Machine-learning estimates for real and hypothetical materials (not simulated directly).

| Crystal | Symmetry | Case | Functional | Remark | Result |
|---|---|---|---|---|---|
| monoclinic In2O3 | #12 | Sr_In, in the growth regime where the defect forms most readily | ML-r²SCAN with HSE06 band edges | further charges may be stable | midgap formation energy 2.20 eV |
| (0001)-oriented trigonal Sr2SiO4 surface | #164 | - | ML-r²SCAN | - | VBM depth below vacuum 3.79 eV |